amorphous Si52Ga48 oxynitride with 15% N by ML-r2SCAN (remark: a learned potential made the glass) -> DC dielectric constant 7.5
amorphous Hf54Al25Y21 oxynitride with 11% N by ML-r2SCAN (remark: a learned potential made the glass) -> DC dielectric constant 17.7
amorphous Se85Ge9Sb6 by ML-r2SCAN (remark: a learned potential made the glass) -> DC dielectric constant 9.8
amorphous Te41Si25S24Ba10 by ML-r2SCAN (remark: a learned potential made the glass) -> DC dielectric constant 10.8
amorphous Ni78B22 oxynitride with 8% N by ML-r2SCAN (remark: a learned potential made the glass) -> DC dielectric constant 10.4
amorphous Hf62La26Y12 oxynitride with 43% N by ML-r2SCAN (remark: a learned potential made the glass) -> DC dielectric constant 23.8
amorphous Si0.91H0.09 (2.397 g/cm3) by ML-r2SCAN (remark: a learned potential made the glass) -> DC dielectric constant 16.7
amorphous Ba0.51Ti0.31Ta0.18O0.51N0.71 by ML-r2SCAN (remark: a learned potential made the glass) -> DC dielectric constant 17.1